Values estimated by a neural network for possibly hypothetical materials (not simulated directly)

When LiAg23P8O32 (I-4, tetragonal) is calculated with ML-DFT (r2SCAN), the electron effective mass is 0.54 m_0.

We ran ML-HSE06 with spin-orbit coupling where it matters on Be9Sb3I6ClF2 (Pna21) and found that its electron effective mass is 0.54 m_0.

When InErO3 (R3c, rhombohedral) is calculated with ML-DFT (r2SCAN), the electron effective mass is 0.37 m_0.

When H26C25Br3N3O7 (R-3, rhombohedral) is calculated with ML-r2SCAN+rVV10, the electron effective mass is 12.2 m_0.

When Cs2Na5O2Br3 (I4/mmm) is calculated with ML-r2SCAN+rVV10, the electron effective mass is 0.37 m_0.

When MnSr2As4Se10 (P1, triclinic) is calculated with ML-r2SCAN+rVV10, the electron effective mass is 0.81 m_0.

We ran ML-r2SCAN+rVV10 on MgCaNa2Sb2 (Pmc21, orthorhombic) and found that its electron effective mass is 0.36 m_0.

We ran ML-r2SCAN+rVV10 on Pb2Ag3In2NpCl18 (Pm, monoclinic) and found that its electron effective mass is 18.6 m_0.